According to ML-r2SCAN, W3Al (space group P63/mmc) has an average linear thermal expansivity at T = 300 K of 5.4 ppm/K.
At the ML-r2SCAN level, Y2Sn15Sb21P4Rh10 (space group C2/m, #12) shows an intraband plasma frequency of 1.67 eV.
According to ML-r2SCAN, MnPd4Rh (space group Cmmm, #65) has a G-modulus of 67 GPa.
According to ML-HSE06 on a learned potential's paths, V_As migration in OAs2 (space group C2/c, #15) (path: the easiest) has a migration energy ΔE_m of 0.54 eV.